Output of a DFT surrogate for real and hypothetical materials

[ML-r²SCAN+rVV10 with HSE06 band edges] Mo(110) on NaCl(001) (rock salt structure): electron barrier = 2.16 eV
[ML-r²SCAN with HSE06 band edges] AlGaSb2(001) covered by Cr3Ge (remark: this method failed a lab check): electron barrier = 0.55 eV
[ML-r²SCAN+rVV10] amorphous Ca–Hf–Si–O–N (17.4 at.% Ca, 15.3 at.% Hf, 8.7 at.% Si, 44.5 at.% O and 14 at.% N) (remark: a learned potential made the glass): Young's modulus = 103 GPa
[ML-DFT (r2SCAN)] Sn31N32 (Pm-3m): estimated band gap = 0.00 eV
[ML-DFT (r2SCAN)] RbLi(NO3)2 (Pc): electronic permittivity by r2SCAN = 2.17
[ML-DFT (r2SCAN)] LuVO4 (C2/m), (20-1) surface, from the bulk band edges: ionization potential = 7.46 eV
[ML-r²SCAN+rVV10] Re(0001) [P63/mmc] grown on In2S3(001) [I41/amd] (remark: this method failed a lab check): work of separation = 1.98 J/m²
[ML-DFT (r2SCAN)] K4Nb4InO6F15 (P-1): electron effective mass = 19.7 m_e
[ML-DFT (r2SCAN)] RhAsS (P213), (100) surface: ionization potential = 5.19 eV
[ML-HSEsol] RbAgNb4Ge2S20 (P1): static dielectric constant = 7.9
[ML-hybrid DFT (HSE06)] GeSn6C7 (P63): estimated band gap = 1.64 eV
[an ML model of a learned potential] amorphous Si–Mg–Ta–O–N (30.8 at.% Si, 4.2 at.% Mg, 3 at.% Ta, 39 at.% O and 22.9 at.% N): density = 3.19 g/cm³
[ML-r²SCAN+rVV10] SiS2 (I4/mcm), Si and S on each other's sites, charge: 0: energy to exchange two nearby atoms = 5.25 eV
[ML-DFT (r2SCAN)] AgBi3 (P63/mmc), (0001) surface: work function = 4.08 eV
[ML-r²SCAN+U and HSE06] BaNiBiPO6 (P-1): static dielectric constant = 14.8
[ML-DFT (r2SCAN)] amorphous Si–Ta–Ti–Y–O (13.5 at.% Si, 13.5 at.% Ta, 2.5 at.% Ti, 1.9 at.% Y and 68.6 at.% O) (remark: a learned potential made the glass): formation energy = -2.98 eV/atom
[ML-r²SCAN+rVV10] Cu3Au(111) on NiSi2(110) (fluorite structure) (remark: this method failed a lab check): work of separation = 2.68 J/m²
[ML-r²SCAN with HSE06's shift] amorphous Si–K–Ta–Ge–O (17.5 at.% Si, 11.8 at.% K, 6.9 at.% Ta, 1.9 at.% Ge and 61.9 at.% O) (remark: a learned potential made the glass; this method failed a lab check): estimated Tauc gap = 5.35 eV
[ML-r²SCANh] CaIn2O4 (Fd-3m) (remark: without LO-TO splitting): highest zone-center phonon = 598 cm-1
[ML-r²SCAN+rVV10 with HSE06 band edges] SnSe2(0001) [P-3m1] covered by Co2MnSi(111) [Fm-3m] (remark: this method failed a lab check): electron barrier = 0.19 eV
[ML-r²SCAN+rVV10] GaVO4 (P-1): bulk modulus = 113 GPa
[ML-r²SCAN+rVV10 with HSE06 band edges] Fm-3m LiF(100) on I41/a BaWO4(101): valence offset (film less substrate) = -2.08 eV
[ML-r²SCAN+rVV10] RbCl(110) [Fm-3m] grown on Ca2Ta2O7(110) [Fd-3m] (remark: this method failed a lab check): work of separation = 0.50 J/m²
[ML-DFT (r2SCAN)] Y3MnRh8 (R3m), Y and Rh on each other's sites, charge: 0: energy to exchange two nearby atoms = 1.90 eV